ML-r²SCAN predicts that the (3 3 1̄) surface of Cs₆B₂As₄P₁₁ in Cc, monoclinic has a specific surface energy of 0.14 J m⁻².
ML-r²SCAN gives the (1 0 0) surface of Rb₂SeSiO₄ in I4̄, tetragonal an ionisation energy of 5.09 eV.
ML-r2SCAN+rVV10 with HSE06 band edges predicts that Naᵢ in AgInTeSe in Cc, monoclinic (growth conditions giving the lowest defect formation energy) (remark: further charges may be stable) has a defect formation energy E^f for a mid-gap Fermi level of 0.81 eV.
ML-r²SCAN predicts that Na7Ga(CO3)2(HCO3)2F4 in P-1 has a bulk modulus K of 45.3 GPa.
ML-r²SCAN predicts that the (100) surface of GeCuO2(O2) in P-1 (from the bulk band edges) has an ionisation energy of 7.43 eV.
ML-r²SCAN predicts that La4MnZn in C2/c has a bulk modulus K of 31.2 GPa.
ML-r²SCAN predicts that the (0 0 1) surface of IrCu₂Zn in P4/mmm, tetragonal has an E_vac − E_F of 4.20 eV.
ML-r2SCAN+U gives Sr₃NiInSe₆ in P1̄, triclinic an effective mass of electrons of 3.9 m0.
ML-r2SCAN+rVV10 gives KAgThS₃ in I4/mmm, tetragonal a predicted band gap of 2.30 eV.
ML-r²SCAN gives neutral V(Ni) in As₂NiRhO₆ in P2₁/c, monoclinic (Ni-rich growth conditions) a formation energy E_f of 1.73 eV.
ML-r²SCAN gives a dilute Y dopant in magnesium in Pm3̄n, cubic a solution energy relative to the elemental solute of 0.23 eV.
ML-r2SCAN+rVV10 predicts that the (101̄4) surface of CuSn₂Sb₃ in R3m, rhombohedral has a specific surface energy of 0.58 J m⁻².
an ML model of a dielectric-dependent hybrid + spin-orbit coupling predicts that the SrZr₀.₇₅Hf₀.₂₅O₃/K₀.₅Na₀.₅Ta₀.₅Nb₀.₅O₃ heterojunction, (001) orientation, at the in-plane lattice constant of Ba₀.₅Pb₀.₅ZrO₃ (remark: this method failed a lab check) has a CBO (second layer relative to the first layer) of -2.27 eV.
ML-r2SCAN+rVV10 predicts that InSbTe₃ in R3m, rhombohedral has an isotopically pure average lattice thermal conductivity at room temperature (r2SCAN, BTE) of 0.85 W/m·K.
an ML model of a learned potential predicts that amorphous As48Sb18Ga34 has a volumetric mass density of 5.09 g/cm3.
ML-r2SCAN+rVV10 with HSE06 band edges predicts that Ti₂AlC(0001)/HoN(100) (remark: this method failed a lab check; 4f levels left out) has an n-SBH of -0.23 eV.
ML-r²SCAN predicts that a-SiO₂/(La,W)O_x/a-HfO₂ (interlayer with La:W = 50:50 and 10.9×10¹⁴ cations cm⁻²) (remark: a learned potential made the glass; this method failed a lab check; the HfO2 is largely crystalline) has a ΔV_T of -0.418 V.
ML-r²SCAN predicts that K2Li4HfTa2FeTe10 in Pm has a bulk modulus K of 21.6 GPa.
ML-r²SCAN predicts that Mn4Hg7GeIr14S36 in P-1 has an enthalpy of formation of -0.53 eV atom⁻¹.
ML-r2SCAN+rVV10 with HSE06 band edges predicts that the single-layer InSe/Mo(111) interface (remark: this method failed a lab check) has an n-SBH of 1.00 eV.
ML-r2SCAN+rVV10 gives amorphous ZrO₂–P₂O₅ (91.3 mol% ZrO₂, 8.7 mol% P₂O₅) (remark: a learned potential made the glass) a Young's modulus of elasticity of 118 GPa.
ML-r2SCAN+rVV10 predicts that strontium gallate in P6₃22, hexagonal has a m_h* of 4.6 m0.
ML-r²SCAN gives neutral V(Co) in Co₂MoGe in Fm3̄m, cubic (Co-rich growth conditions) a formation energy E_f of 0.17 eV.
ML-r²SCAN predicts that Pb₃MgS₄ in I4̄3m, cubic (at a temperature of 300 K) has an isotopically pure lattice thermal conductivity of 1.09 W/m·K.
ML-r²SCAN predicts that the (303̄1) surface of Li₁₂Be₈AtN₉ in P6̄m2, hexagonal has an ionisation energy of 3.19 eV.
ML-r²SCAN gives CsCu₃Se₃ in P6₃/mcm, hexagonal a bulk modulus K of 32.8 GPa.
ML-r²SCAN predicts that Ba₅AgSi₂ in I4/mcm, tetragonal has a Drude plasma energy ħΩ_p of 1.34 eV.
ML-r2SCAN+rVV10 with HSE06 band edges predicts that Sb on Cl's site in Ca3SbCl3 in Pm-3m (remark: further charges may be stable) has a (-/0) level relative to the valence band maximum of 0.73 eV.
ML-r2SCAN+rVV10 predicts that MgAl₂O₄(100) covered by hexagonal NbN(101̄1), lattice match 3 (remark: this method failed a lab check) has a work per unit area to separate the interface into two free surfaces of 3.12 J m⁻².
ML-r²SCAN gives RaMgBrCl3 in P1 a r2SCAN-calculated ε_inf of 2.93.
ML-r2SCAN+rVV10 gives RbSbBr₄ in C2/c, monoclinic an effective mass of electrons of 1.48 m0.
ML-r²SCAN gives the Ba–Y antisite pair in Ba₆YRh(BO₃)₆ in R3̄, rhombohedral (charge: 0) an energy required to interchange two atoms on nearby lattice sites of 1.54 eV.